| Crystal | Space group | System | Method | Remark | Result |
|---|---|---|---|---|---|
| Cu4O4N | P-1 | - | ML-HSE | - | electronic contribution to the dielectric constant 5.59 |
| Cs2PbV2O7 | #166 | (01-15)-oriented surface, from the bulk band edges | ML-HSE | - | IP 6.80 eV |
| TaSc2AlB8 | #191 | (21-31)-oriented surface | ML-r²SCAN | - | vacuum work function 4.11 eV |
| hafnium oxide (HfO2) | #29 | Fe_Hf center | ML-r²SCAN | further charges may be stable | (0/-1) CTL above the VBM 1.14 eV |
| glassy Y15.3In14.6Ge8.4O61.7 | - | - | ML-r2SCAN+rVV10 | a learned potential made the glass | elastic modulus 102 GPa |
| P4/mbm V3B2(100) on I-42d CuPN2(110) | - | - | ML-r2SCAN+rVV10 with HSE06 band edges | this method failed a lab check | n-type SBH 1.88 eV |
| glassy AsTeSe (atomic ratio As:Te:Se = 5:22:73) | - | - | ML-r2SCAN+rVV10 | a learned potential made the glass | elastic modulus 14.0 GPa |
| ZrNb2O7 | #205 | - | ML-HSE | - | predicted Eg 5.03 eV |